Predictions of a model fitted to DFT:

ML-r2SCAN meta-GGA gives Hf6NiP2 (space group P-62m) a plasma energy ħω_p of 3.43 eV.
ML-r2SCAN meta-GGA gives VPd<sub>2</sub>Pt<sub>5</sub> intermetallic (space group Pbam) a plasma energy ħω_p of 3.79 eV.
ML-r2SCAN meta-GGA predicts that Mn<sub>2</sub>Ag<sub>12</sub>Ir<sub>5</sub>Pd<sub>5</sub> intermetallic (space group Pm) has a plasma energy ħω_p of 3.41 eV.
ML-r2SCAN meta-GGA gives Sr<sub>4</sub>ZnIn<sub>2</sub> intermetallic (space group R-3m) a plasma energy ħω_p of 2.21 eV.
ML-r2SCAN meta-GGA predicts that Y<sub>3</sub>In<sub>2</sub>CuAl<sub>3</sub> intermetallic (space group P-62m) has a plasma energy ħω_p of 3.25 eV.
ML-r2SCAN meta-GGA predicts that VHf<sub>2</sub>TaN<sub>4</sub> (vanadium hafnium tantalum nitride) (space group P2/m) has a plasma energy ħω_p of 4.93 eV.
ML-r2SCAN meta-GGA predicts that BaMn intermetallic (space group Pm-3m) has a plasma energy ħω_p of 2.52 eV.
ML-r2SCAN meta-GGA predicts that CaPdGaGe<sub>2</sub> (calcium palladium gallium germanide) (space group I-4m2) has a plasma energy ħω_p of 4.35 eV.
ML-r2SCAN meta-GGA gives Ba2Sr6PtSb (space group Fm-3m) a plasma energy ħω_p of 2.05 eV.
ML-r2SCAN meta-GGA gives Zr<sub>6</sub>RuBi<sub>2</sub> intermetallic (space group P-62m) a plasma energy ħω_p of 3.06 eV.
ML-r2SCAN meta-GGA gives Pd4Rh2Al (space group P1) a plasma energy ħω_p of 2.98 eV.
ML-r2SCAN meta-GGA predicts that Cu<sub>3</sub>PoSb<sub>2</sub>Se<sub>2</sub>S (space group I4/mmm) has a plasma energy ħω_p of 3.69 eV.
ML-r2SCAN meta-GGA gives La<sub>6</sub>Ca<sub>23</sub>Te (lanthanum calcium telluride) (space group Fm-3m) a plasma energy ħω_p of 1.22 eV.
ML-r2SCAN meta-GGA gives MgPd<sub>6</sub>Cu<sub>2</sub> intermetallic (space group Ima2) a plasma energy ħω_p of 4.17 eV.
ML-r2SCAN meta-GGA predicts that Y<sub>2</sub>ScAl<sub>2</sub>Ga<sub>4</sub>P<sub>2</sub>W<sub>6</sub> (space group Cmmm) has a plasma energy ħω_p of 2.82 eV.
ML-r2SCAN meta-GGA predicts that ScRhIn (space group C2/m) has a plasma energy ħω_p of 3.66 eV.
ML-r2SCAN meta-GGA predicts that Ba3In2Ga14Ag9 (space group C2/m) has a plasma energy ħω_p of 3.86 eV.
ML-r2SCAN meta-GGA gives SrLaZn intermetallic (space group I4mm) a plasma energy ħω_p of 2.93 eV.
ML-r2SCAN+rVV10 gives Er<sub>6</sub>SnIn<sub>2</sub> intermetallic (space group P-62m) a plasma energy ħω_p of 2.41 eV.
ML-r2SCAN meta-GGA gives HfFe6Al6 (space group Immm) a plasma energy ħω_p of 3.13 eV.
ML-r2SCAN meta-GGA predicts that BeCaPtBi (space group Amm2) has a plasma energy ħω_p of 4.06 eV.
ML-r2SCAN, from the Fermi surface predicts that YIr2Rh2 (space group I4/mmm) has an average Drude plasma frequency of 4.50 eV.
ML-r2SCAN meta-GGA gives TiMn2Al12ReRu10 (space group I-4) a plasma energy ħω_p of 2.71 eV.
ML-r2SCAN+rVV10 predicts that Ba6Co2Pd (space group C2/m) has a plasma energy ħω_p of 1.59 eV.
ML-r2SCAN meta-GGA gives Hf2NiPt5 (space group Pbam) a plasma energy ħω_p of 2.03 eV.
ML-r2SCAN meta-GGA gives Pt<sub>6</sub>SnIr<sub>2</sub> intermetallic (space group I4mm) a plasma energy ħω_p of 4.15 eV.
ML-r2SCAN meta-GGA gives LaMg<sub>4</sub>Rh<sub>2</sub> intermetallic (space group P4<sub>2</sub>/mnm) a plasma energy ħω_p of 3.86 eV.
ML-r2SCAN meta-GGA predicts that CaAl<sub>9</sub>La<sub>2</sub> intermetallic (space group R-3m) has a plasma energy ħω_p of 3.73 eV.
ML-r2SCAN meta-GGA predicts that ZrTi3C2Sc2 (space group P3m1) has a plasma energy ħω_p of 2.46 eV.
ML-r2SCAN meta-GGA predicts that InTiO (indium titanium oxide) (space group P2<sub>1</sub>/c) has a plasma energy ħω_p of 3.54 eV.
ML-r2SCAN meta-GGA gives YbZr2Ir2In3 (space group Amm2) a plasma energy ħω_p of 3.05 eV.
ML-r2SCAN meta-GGA predicts that Sr<sub>7</sub>In<sub>8</sub>Ga<sub>5</sub>Sb (strontium indium gallium antimonide) (space group P-3) has a plasma energy ħω_p of 2.54 eV.